Formula & Space group & System & Theory & Remark & Result \\
\hline
La$_4$O$_4$SeTe & No. 164 & Y-for-Se substitution (YSe) & ML-r2SCAN with HSE06 band edges & further charges may be stable & trap level E$_t$ − E$_v$ (0/-1) 1.75 eV \\
CoCu$_8$Ga$_6$Se$_9$SiTe$_7$ & No. 5 & - & ML-hybrid DFT (HSE06) & without LO-TO splitting & top zone-centre optical mode 321 cm⁻¹ \\